These calculated values have been blurred a little, so none is exact.

The approximate r²SCAN functional places the metastable acceptor level (0/−1) above E_v for Ge on Al's site next to Ge on Al's site in wurtzite AlN (P63mc) at about 5.33 eV.
With exchange and correlation described by approximate PBE0, the metastable donor level (+1/0) above E_v for a C–Sn defect pair (C_O–Sn_In) in bixbyite indium oxide (Ia-3, No. 206) is about 3.27 eV.
Property: metastable double donor level (+2/+1) above E_v; system: a B–C defect pair (B_Si–C_N) in disilicon dinitride oxide (Cmc2₁, No. 36) (remark: B_Si–C_N(+2) has rearranged away from the named sites; the host may rearrange around B_Si–C_N(+2); B_Si–C_N can rearrange into a lower defect); approximate HSE06 value: about 0.6 eV.
Within approximate HSE06, the metastable triple acceptor level (−2/−3) above E_v for a Ca–Sn defect pair (Ca_Hf–Sn_Hf) in monoclinic hafnium oxide comes to about 5.73 eV.
For a system consisting of a Mg–Cu defect pair (Mg_Si–Cuᵢ) in alpha-quartz silica (P3₂21, No. 154) (remark: the host may rearrange around Mg_Si–Cu_i(-3); Mg_Si–Cu_i(-3) may not be converged; Mg_Si–Cu_i can rearrange into a lower defect), the approximate HSE06 metastable triple acceptor level (−2/−3) above E_v is 7.64 eV.
Approximate r²SCAN | an O–N defect pair (O_N–Nᵢ) in aluminum nitride | metastable acceptor level (0/−1) above E_v | 3.16 eV
Turning to a N–vacancy defect pair (N_O–Vac_In) in IGZO (P2/m, No. 10, ordered alloy phase), the approximate r²SCAN metastable triple acceptor level (−2/−3) above E_v amounts to about 1.28 eV.
Our approximate HSE06 estimate of the metastable triple donor level (+3/+2) above E_v for Hf on Al's site next to N on O's site in α-Al2O3 (R-3c) is about 0.46 eV.
Modelling a vacancy of Zn next to a vacancy of Zn in wurtzite ZnO (P63mc) (remark: the host may rearrange around v_Zn–v_Zn(-1)) with approximate HSE06, one finds that the metastable double acceptor level (−1/−2) above E_v is about 1.9 eV.
In the approximate HSE06 description of a Sr–Ta defect pair (Sr_Hf–Ta_Hf) in ordered Hf₀.₅Zr₀.₅O₂ (Pc, No. 7, ordered alloy phase) (remark: some electrons of Sr_Hf–Ta_Hf(-5) may be the host's own; Sr_Hf–Ta_Hf(-5) may not be converged), the metastable transition level (−4/−5) above E_v is about 5.23 eV.
